the NiAl(110)–ML PtSe2 interface was studied in ML-r2SCAN+rVV10, where its unrelaxed work of separation W_sep equals 1.1 J/m^2. the Cu(110)–ML MoSe2 interface was studied in ML-r2SCAN+rVV10, where its unrelaxed work of separation W_sep equals 1.0 J/m^2. Within ML-r2SCAN+rVV10, monolayer BiOI on graphite is found to have an unrelaxed work of separation W_sep of 0.3 J/m^2. Within ML-r2SCAN+rVV10, the Ti2CCl2–ML h-BN interface is found to have an unrelaxed work of separation W_sep of 0.3 J/m^2. monolayer ZrSe2 on Ag(110) was studied in ML-r2SCAN+rVV10, where its unrelaxed work of separation W_sep equals 0.9 J/m^2. Within ML-r2SCAN+rVV10, the Mo(110)–ML MoSSe (S side down) interface is found to have an unrelaxed work of separation W_sep of 2.0 J/m^2. the Hf(0001)–ML ZrNCl interface was studied in ML-r2SCAN+rVV10, where its unrelaxed work of separation W_sep equals 1.1 J/m^2. the NbN(100)–ML PtSe2 interface was studied in ML-r2SCAN+rVV10, where its unrelaxed work of separation W_sep equals 1.5 J/m^2. Within ML-r2SCAN+rVV10, monolayer GeS on Zn(0001) is found to have an unrelaxed work of separation W_sep of 0.5 J/m^2. Within ML-r2SCAN+rVV10, the TiN(100)–ML ZrS2 interface is found to have an unrelaxed work of separation W_sep of 1.1 J/m^2. the Mg(0001)–ML MoSSe (Se side down) interface was studied in ML-r2SCAN+rVV10, where its unrelaxed work of separation W_sep equals 0.5 J/m^2. the Cu(100)–ML SnO interface was studied in ML-r2SCAN+rVV10, where its unrelaxed work of separation W_sep equals 1.2 J/m^2. Within ML-r2SCAN+rVV10, the HfTe2–ML PdS2 interface is found to have an unrelaxed work of separation W_sep of 0.3 J/m^2. the TiS2–ML h-BN interface was studied in ML-r2SCAN+rVV10, where its unrelaxed work of separation W_sep equals 0.3 J/m^2. Within ML-r2SCAN+rVV10, the Mo(110)–ML PdSe2 interface is found to have an unrelaxed work of separation W_sep of 4.6 J/m^2. Within ML-r2SCAN+rVV10, monolayer PdS2 on Ti3C2Cl2 is found to have an unrelaxed work of separation W_sep of 0.2 J/m^2. the Ti2CCl2–ML Sb2Te3 interface was studied in ML-r2SCAN+rVV10, where its unrelaxed work of separation W_sep equals 0.2 J/m^2. the Sb(01-12)–ML SnO interface was studied in ML-r2SCAN+rVV10, where its unrelaxed work of separation W_sep equals 0.3 J/m^2. monolayer WSe2 on TaN(110) was studied in ML-r2SCAN+rVV10, where its unrelaxed work of separation W_sep equals 1.2 J/m^2. Within ML-r2SCAN+rVV10, the TiTe2–ML α-In2Se3 (tetrahedral In down) interface is found to have an unrelaxed work of separation W_sep of 0.2 J/m^2. the Ti3C2Cl2–ML WSSe (Se side down) interface was studied in ML-r2SCAN+rVV10, where its unrelaxed work of separation W_sep equals 0.3 J/m^2. the TiS2–ML GaTe interface was studied in ML-r2SCAN+rVV10, where its unrelaxed work of separation W_sep equals 0.2 J/m^2. the Ru(0001)–ML GaS interface was studied in ML-r2SCAN+rVV10, where its unrelaxed work of separation W_sep equals 1.2 J/m^2. Within ML-r2SCAN+rVV10, the PdTe2–ML ZrS3 interface is found to have an unrelaxed work of separation W_sep of 0.3 J/m^2.